Estimates, from a fitted model

# ML-estimated forbidden gap [eV]; ML-estimated bulk modulus K [GPa]
rubidium manganese tungsten oxide Rb$_{2}$Mn$_{2}$W$_{3}$O$_{12}$: 3.0 43.3
Sr2P2Se3O2: 2.2 33.2
lanthanum bismuth sulfide La$_{1.88}$Bi$_{0.12}$S$_{3}$: 2.4 74
AgNb0.7Sb0.3O3: 2.7 130
BaMnSe3 (P63/mmc): 0.78 41.0
SnC4N2H6I2: 2.3 9.9
La0.97Ho0.03Cd3P3: 0.72 60
NaPSnO5: 5.2 89
Ag$_{3}$SBr$_{0.25}$I$_{0.75}$: 1.0 44.0
rubidium europium chloride RbEuCl$_{3}$: 3.0 22.7
As$_{2}$O$_{8}$PrY: 5.3 131
silver rhodium indium selenide AgRh$_{0.98}$In$_{0.02}$Se$_{2}$: 0.55 81
aluminum indium phosphide Al$_{0.16}$In$_{0.84}$P: 1.8 72
holmium niobium telluride HoNbTe$_{4}$: 0.45 38.3
Ba2B0.94Ga0.06SbO6 (Fm-3m): 3.9 109
Al$_{2.71}$Ga$_{0.29}$Si$_{0.0003}$N$_{3}$: 5.7 206
silver gallium nickel selenide AgGaNi$_{2}$Se$_{4}$ (I$\bar{4}$2m, No. 121): 0.9 64
rubidium nickel titanium oxide Rb$_{1.56}$Ni$_{2.1}$Ti$_{5.9}$O$_{16}$: 2.3 135
Sb0.96La0.04FeO3: 1.9 113
indium gallium silver arsenide In$_{2}$Ga$_{4}$Ag$_{3}$As$_{7}$: 0.59 64
MnIn4F6: 2.8 33.4
Ba$_{2}$MnZn$_{2}$Sb$_{2}$O$_{2}$: 0.74 54
CaAlNbO5: 4.1 117
barium molybdenum nitride Ba$_{3}$MoN$_{4}$: 2.0 63
InSeCl$_{7}$: 3.1 11.1
NaZn$_{0.2}$C$_{1.8}$O$_{4}$: 5.0 33.4
NaN0.2Br0.8O3: 4.7 28.6
Ni$_{4}$B$_{6}$SeO$_{12}$: 3.8 184
RbHP2WO9: 3.7 32.0
potassium rubidium yttrium iodide K$_{2}$RbYI$_{6}$: 3.7 10.8
Y$_{2}$Li$_{6}$SiFe$_{3}$Br$_{14}$: 2.1 23.9
magnesium tin phosphide MgSnP$_{2}$: 1.9 63